Estimated by a model fitted to DFT

When the AgMg(110)/scheelite-type CaMoO₄(001) interface is calculated with ML-estimated r²SCAN+rVV10 (remark: this method failed a lab check: a work of adhesion's change between two substrates), the W_sep is 0.69 J/m2.
We ran ML-estimated r²SCAN+rVV10 on YF₃(010) covered by V₃S(100) (remark: this method failed a lab check: work of separation) and found that its W_sep is 0.85 J/m2.
When CoAl(110) covered by Mo(111) is calculated with ML-estimated r²SCAN+rVV10, the W_sep is 4.2 J/m2.
When LaCuOSe(100) covered by Ru(101̄0) is calculated with ML-estimated r²SCAN+rVV10 (remark: this method failed a lab check: work of separation), the W_sep is 2.13 J/m2.
When YOF(0001) covered by YGe(010) is calculated with ML-estimated r²SCAN+rVV10 (remark: this method failed a lab check: work of separation), the W_sep is 0.75 J/m2.
When BaMoO₃(111) covered by Pd₂Si(112̄1) is calculated with ML-estimated r²SCAN+rVV10, the W_sep is 2.76 J/m2.
When CdTe(111)B covered by Ti₂O₃(0001) is calculated with ML-estimated r²SCAN+rVV10 (remark: this method failed a lab check: work of separation), the W_sep is 0.48 J/m2.
When WC(101̄0) covered by PaIr₃(100) is calculated with ML-estimated r²SCAN+rVV10, the W_sep is 5.72 J/m2.
When LiZnP(110) covered by NbGe₂(101̄0) is calculated with ML-estimated r²SCAN+rVV10 (remark: this method failed a lab check: work of separation), the W_sep is 1.48 J/m2.
We ran ML-estimated r²SCAN+rVV10 on P63/mmc Er(10-10) on R-3 ScCl3(0001) (remark: this method failed a lab check: work of separation) and found that its W_sep is 0.73 J/m2.
When PtTe(0001) covered by Zr₅Te₆(101̄0) is calculated with ML-estimated r²SCAN+rVV10, the W_sep is 0.49 J/m2.
We ran ML-estimated r²SCAN+rVV10 on Nb₃Sn(111) covered by CoSn₂(100) and found that its W_sep is 2.91 J/m2.
We ran ML-estimated r²SCAN+rVV10 on P63/mmc Sr(0001) on Fm-3m CaF2(111) (remark: this method failed a lab check: work of separation) and found that its W_sep is 0.36 J/m2.
We ran ML-estimated r²SCAN+rVV10 on Fm-3m CoSi2(111) on Pm-3m TmMg(110) and found that its W_sep is 3.27 J/m2.
When Sr₃As₄(010) covered by Cs₂HgO₂(110) is calculated with ML-estimated r²SCAN+rVV10, the W_sep is 0.77 J/m2.
We ran ML-estimated r²SCAN+rVV10 on SrPd₂(100) covered by Cu(110) and found that its W_sep is 2.43 J/m2.
When CrBr₃(0001) covered by SrPd₅(0001) is calculated with ML-estimated r²SCAN+rVV10 (remark: this method failed a lab check: work of separation), the W_sep is 0.75 J/m2.
When La₄Ti₃O₁₂(011̄2) covered by In(001) is calculated with ML-estimated r²SCAN+rVV10 (remark: this method failed a lab check: work of separation), the W_sep is 0.74 J/m2.
We ran ML-estimated r²SCAN+rVV10 on Cu₂MgSiSe₄(010) covered by TaIrTe₄(001) (remark: this method failed a lab check: work of separation) and found that its W_sep is 0.4 J/m2.
When Fm-3m TiC(100) on I4/m Ti5Te4(110) is calculated with ML-estimated r²SCAN+rVV10, the W_sep is 0.89 J/m2.
When CuAl₂(211) covered by bcc W(100) is calculated with ML-estimated r²SCAN+rVV10, the W_sep is 4.53 J/m2.
We ran ML-estimated r²SCAN+rVV10 on Na(110) covered by Nb₃Si₂(100) and found that its W_sep is 1.23 J/m2.
When SiO₂(110) [I4̄2d] covered by LaH₂(111) is calculated with ML-estimated r²SCAN+rVV10 (remark: this method failed a lab check: work of separation), the W_sep is 2.13 J/m2.
We ran ML-estimated r²SCAN+rVV10 on Ba₂ZrO₄(001) covered by Hf₃Te₂(001) (remark: this method failed a lab check: work of separation) and found that its W_sep is 0.37 J/m2.